| crystal | functional | remark | valence offset (film less substrate) [eV] |
|---|---|---|---|
| InP(110) [F-43m]/Sr<sub>3</sub>V<sub>2</sub>O<sub>8</sub>(01-12) [R-3m] heterojunction | ML-r2SCAN+rVV10 with HSE06 band edges | - | 3.14 |
| I-42d CuBSe2(110) on Fd-3m Si(110), fit 2 | ML-r2SCAN+rVV10 with HSE06 band edges | - | -0.25 |
| Ba<sub>2</sub>PbO<sub>4</sub>(001) [I4/mmm]/AlSb(100) [F-43m] heterojunction | ML-r2SCAN+rVV10 with HSE06 band edges | - | -2.30 |
| CsF(100) [Fm-3m]/AlInAs<sub>2</sub>(001) [P-4m2] [zincblende (100)] heterojunction | ML-r2SCAN+rVV10 with HSE06 band edges | - | -4.25 |
| F-43m HoNiSb(100) on C2/m Y2Si2O7(110) | ML-r2SCAN+rVV10 with HSE06 band edges | 4f levels left out | 4.76 |
| PrN(100) [Fm-3m]/AgScSe<sub>2</sub>(10-10) [P-3m1] heterojunction | ML-r2SCAN+rVV10 with HSE06 band edges | 4f levels left out | 0.47 |
| TiO<sub>2</sub>(112) [I4<sub>1</sub>/amd]/BaMoO<sub>4</sub>(001) [I4<sub>1</sub>/a] heterojunction | ML-r2SCAN+rVV10 with HSE06 band edges | - | 0.93 |
| GaF<sub>3</sub>(01-12) [R-3c]/SnTe(110) [Fm-3m] heterojunction | ML-r2SCAN+rVV10 with HSE06 band edges | - | -6.94 |
| SrMg<sub>2</sub>Bi<sub>2</sub>(0001) [P-3m1]/La<sub>2</sub>TiO<sub>5</sub>(001) [Pnma] heterojunction | ML-r2SCAN+rVV10 with HSE06 band edges | - | 4.29 |
| CaZrO<sub>3</sub>(100) [Pnma]/Xe(110) [Fm-3m] heterojunction, lattice match 3 | ML-r2SCAN+rVV10 with HSE06 band edges | - | 1.13 |
| P-4m2 Si3Ge(112) [diamond structure (110)]/Fm-3m cesium hexachloroplatinate (111) | ML-r2SCAN+rVV10 with HSE06 band edges | - | 1.92 |
| Bi<sub>2</sub>Al<sub>4</sub>O<sub>9</sub>(100) [Pbam]/Sb<sub>2</sub>Se<sub>3</sub>(100) [Pnma] heterojunction | ML-r2SCAN+rVV10 with HSE06 band edges | - | -0.57 |
| Pnma LaGaO3(001) on F-43m BP(110) | ML-r2SCAN+rVV10 with HSE06 band edges | - | -3.58 |
| P42/ncm AuI(001) on C2/c SrAl4O7(100) | ML-r2SCAN+rVV10 with HSE06 band edges | - | 1.57 |
| Te<sub>2</sub>SO<sub>7</sub>(010) [Pmn2<sub>1</sub>]/In<sub>2</sub>Si<sub>2</sub>O<sub>7</sub>(010) [C2/m] heterojunction | ML-r2SCAN+rVV10 with HSE06 band edges | - | -2.20 |
| SnF<sub>4</sub>(001) [I4/mmm]/RbNdS<sub>2</sub>(10-11) [R-3m] heterojunction | ML-r2SCAN+rVV10 with HSE06 band edges | 4f levels left out | -5.14 |